formula & symmetry & functional & remark & result \\
\hline
brenkite (Ca$_{2}$CO$_{3}$F$_{2}$) & - & ML-r²SCAN & without LO-TO splitting & highest Γ-point phonon frequency 1568 cm^-1 \\
Sn$_{7}$RhLa$_{3}$ & Amm2, No. 38 & ML-r²SCAN & - & formation enthalpy -0.70 eV per atom \\